hexagonal InH2F (P63/mmc) by ML-DFT (r2SCAN) -> average electron effective mass 0.4 m₀
monoclinic Ca2PdTi intermetallic (P21/m), (100) surface by ML-DFT (r2SCAN) -> adsorption energy E_ads of H at the r2SCAN level -0.8 eV
Pd dissolved in Al at 550 K by ML-DFT (r2SCAN) -> intergranular segregation free energy -0.4 eV
amorphous Si52Ta27Y21 oxide by ML-DFT (r2SCAN) (remark: a learned potential made the glass) -> estimated E_gap (incl. tail states) 4.1 eV
rhombohedral bismuth indium selenide Bi2InSe4(0001) surface (R-3m) by ML-RPBE -> DFT-RPBE adsorption energy E_ads of H 0.7 eV
tetragonal La3Mn2PN4(100) surface (P4/mmm) by ML-DFT (r2SCAN) -> WF 2.9 eV
trigonal potassium strontium lanthanum chloride KSrLaCl6 (P-31c) by ML-r2SCAN+rVV10 -> effective mass of a hole (m*h) 9 m₀
MoNi4 contact on H-terminated diamond(001) by ML-r2SCAN with HSE06 band edges (remark: this method failed a lab check) -> ΦBn 4.8 eV
monoclinic gadolinium protactinium zirconium oxide GdPaZr4O12 (C2/m) by ML-DFT (r2SCAN) -> bulk elastic modulus 183 GPa
stannite-type AZTS, Li replacing Zn (Li_Zn), in the growth that favours it most by ML-r2SCAN with HSE06 band edges (remark: further charges may be stable) -> formation energy for EF in the middle of the band gap 0.2 eV
triclinic C12H10Br2N2Al (P-1) by ML-r2SCAN+rVV10 -> average electron effective mass 6 m₀
amorphous Pt42Al25Y20Ca13 oxide by ML-r2SCAN with HSE06's shift (remark: a learned potential made the glass; this method failed a lab check) -> estimated E_Tauc 4.0 eV
triclinic Ca2Ti2GeIrO10(100) surface (P-1) by ML-DFT (r2SCAN) -> valence band maximum below the vacuum level 5.3 eV
amorphous B55Y34Si11 oxynitride with 39% N by ML-r2SCAN+rVV10 (remark: a learned potential made the glass) -> Young modulus 95 GPa
Fm-3m Co(111) on P42/mnm MgF2(110), fit 3 by ML-r2SCAN+rVV10 with HSE06 band edges (remark: this method failed a lab check) -> ΦBn 3.0 eV
Be3IrPd4 (C2/m), (20-1) surface by ML-RPBE -> WF 4.6 eV
monoclinic Ba4PbBi5 intermetallic (C2/m), (001) surface by ML-DFT (r2SCAN) -> WF 3.0 eV
monoclinic Sr5As2P6 (C2/m) by ML-r2SCAN and r2SCAN+rVV10 -> static εr 14
tetragonal W2FSb3(111) surface (P4/nmm) by ML-DFT (r2SCAN) -> WF 4.5 eV
Zr solute in hcp Co at 600 K by ML-DFT (r2SCAN) -> intergranular segregation free energy -0.9 eV
amorphous Mg63Ti25Ta7Si5 oxide by ML-DFT (r2SCAN) (remark: a learned potential made the glass) -> ΔEf -2.9 eV per atom
amorphous silicon hafnium yttrium phosphorus oxide (Hf/(Si+Hf+Y+P) = 0.38, Y/(Si+Hf+Y+P) = 0.11, P/(Si+Hf+Y+P) = 0.09) by ML-r2SCAN+rVV10 (remark: a learned potential made the glass) -> mass density 5.1 g/cm^3
a-S-Te-Sb (20 at.% Te and 15 at.% Sb, balance S) by ML-r2SCAN+rVV10 (remark: a learned potential made the glass) -> Young modulus 16 GPa
ZrCuCd (P4/nmm), (001) surface by an ML model of the study of adsorption in HSE06 (starting from r2SCAN's structures) -> CO adsorption energy (HSE06) -0.2 eV
Ca2La6Cu3TiO16 (Cmmm) by ML-DFT (r2SCAN) -> average electron effective mass 2.3 m₀
cubic CaSc3 intermetallic (Pm-3m) by ML-DFT (r2SCAN) -> bulk elastic modulus 40 GPa
tetragonal lanthanum gold selenide LaAu2Se2 (I41/amd), H interstitial (H_i), in the growth that favours it most by ML-r2SCAN+rVV10 with HSE06 band edges (remark: further charges may be stable) -> formation energy for EF in the middle of the band gap 1.5 eV
orthorhombic lithium magnesium aluminum oxide LiMg2AlO4 (Pmc21) by ML-DFT (r2SCAN) -> rigidity modulus 77 GPa
trigonal Sc2CuSn3 intermetallic (P3m1) by ML-DFT (r2SCAN) -> rigidity modulus 32 GPa
In(101)/La2SiO5(100) by ML-r2SCAN+rVV10 with HSE06 band edges -> ΦBn 2.2 eV
GeGa3 (Pm-3m), (111) surface by ML-RPBE -> DFT-RPBE adsorption energy E_ads of N 0.8 eV
In0.875Ga0.125As/In0.625Al0.375As on InP(001) by ML-HSE06 with spin–orbit coupling (remark: this method failed a lab check) -> hole barrier from In0.875Ga0.125As into In0.625Al0.375As 0.3 eV